Compound  Symmetry  Case  Theory  Result
Ca2TiO4  P21/c, #14  neutral O monovacancy (VO), O-rich regime  ML-r2SCAN  E_f (unrelaxed) 6 eV
Eu3InO  Pm-3m  -  ML-r2SCAN+rVV10  saturation magnetization 1.39 T
Rb2AlCr2P4S15  P-1, #2  -  ML-r2SCAN and HSE06  optical birefringence 0.37
BaNi2SnBIr  P21, #4  -  ML-r2SCAN  D(E_F) 0.36 per eV per atom